CuAg2Zn3 (No. 189) | ML-r2SCAN meta-GGA | formation energy per atom 0.0 eV per atom
amorphous Ge12Ga20S68 | an ML model of a learned potential | mass per unit volume 2.8 g/cm³
amorphous 37B2O3–34Na2O–29Y2O3 (mol%) | ML-r²SCAN+rVV10 (remark: a learned potential made the glass) | E 61 GPa
HfNi2Si2 on GaSb(110) | ML-r2SCAN meta-GGA | specific interface energy γi 1.2 J m⁻²
amorphous SiAlTiOxNy (Si:Al:Ti = 83:15:2, O:N = 94:6) | an ML model of a learned potential | mass per unit volume 2.3 g/cm³
amorphous 48.1In2O3–51.9SiO2 (mol%) | ML-r²SCAN+rVV10 (remark: a learned potential made the glass) | E 92 GPa
chalcopyrite silver gallium telluride (101) covered by orthorhombic AuSn4(010) | ML-r²SCAN+rVV10 (remark: this method failed a lab check) | ideal work of separation (W_sep) 0.6 J m⁻²
VSb2 on ZnO(000-1) | ML-r²SCAN with HSE06 band edges (remark: this method failed a lab check) | Ec − EF at the interface 0.4 eV
amorphous 86TiO2–14GeO2 (mol%) | ML-r²SCAN+rVV10 (remark: a learned potential made the glass) | density (d) 4.0 g/cm³
RbNa(PO3)2 (P21) | ML-r2SCAN meta-GGA | estimated electronic band gap 5.8 eV
ZnHPO4·H2O (No. 2) | ML-r2SCAN meta-GGA | shear elastic modulus 25 GPa
La3NiGaO7 (No. 4) | ML-r2SCAN meta-GGA | electron band mass 4 m0